Values estimated by a neural network (not simulated directly).

LuB3O6 (Cmc2_1, no. 36) / ML-r²SCAN, with HSE06's ε∞ / static permittivity: 9.0
InSrAsSe (R3m, no. 160), In vacancy (V_In) / ML-r²SCAN+rVV10 with HSE06 band edges (remark: further charges may be stable) / transition level above valence band (+1/0): 0.56 eV
ScSi (I41/amd), (001) surface / ML-r²SCAN / surface energy: 1.29 J/m2
CaAlON (P3m1) / ML-DD-r²SCANH / estimated band gap: 5.34 eV
Lu2AgSn6 (Cmmm) / ML-r²SCAN / phonon-limited resistivity at 300 K: 18.5 μΩ cm
non-crystalline La0.37Si0.37Sr0.15Y0.11O1.61 / ML-r²SCAN (remark: a learned potential made the glass) / formation energy: -3.42 eV/atom
film of PdSb2 on ZnO(0001) / ML-r²SCAN with HSE06 band edges (remark: this method failed a lab check) / electron barrier: -0.29 eV
FeCr3Zn2B24 (R3, no. 146) / ML-HSE06+D3 / estimated band gap: 0.42 eV
Hf5Sn3 on 3C-SiC(001) / ML-r²SCAN with HSE06 band edges (remark: this method failed a lab check) / electron barrier: 0.41 eV
Ga16TaHf3Si2C4 (P-3, no. 147) / ML-r²SCAN / shear modulus: 59 GPa
InAs0.625P0.375/InAs0.25P0.75 heterojunction, (001) orientation, at the in-plane lattice constant of AlAs0.375Sb0.625 / ML-HSE06 with spin–orbit coupling (remark: this method failed a lab check) / hole barrier from the first layer into the second: 0.16 eV
HClO3(001) surface (P2_12_12_1, no. 19), from the bulk band edges / ML-r²SCAN+rVV10 / ionization energy: 8.77 eV
β-Al0.75In0.5Ga0.75O3/β-Al0.25In0.5Ga1.25O3 heterojunction, (010) orientation, at the in-plane lattice constant of β-Al0.5In0.25Ga1.25O3 / an ML model of a dielectric-dependent hybrid with spin–orbit coupling (remark: this method failed a lab check) / hole barrier from the first layer into the second: -0.09 eV
Fr3BSe2S (P21/m), (032) surface / ML-r²SCAN+rVV10 / surface energy: 0.24 J/m2
Mg5Ga4 (P63/mcm), Ga and Mg on each other's sites, charge: 0 / ML-r²SCAN / energy to exchange two nearby atoms: 0.54 eV
film of ScAu on BP(001) / ML-r²SCAN / interface energy: 0.50 J/m²